A fitted model's guesses for materials that may not exist

tetragonal TbLa7Sr16Ge8N8 [P4mm] was studied in ML-r2SCAN, where its ρλ product along the best axis equals 137 ×10⁻¹⁶ Ω m².
tetragonal InKCl4 [I41/a] was studied in ML-r²SCAN+rVV10, where its estimated volume deformation potential of the minimum direct band gap equals -0.1 eV.
Within ML-r²SCAN+rVV10 shifted to the HSE06 gap, C3H6GaN9O [P21/c] is found to have a Δn (long-wavelength limit) of 0.3.
hexagonal Ti10SN3 [P63/mmc] was studied in ML-r2SCAN, where its cohesion energy equals 5.7 eV/atom.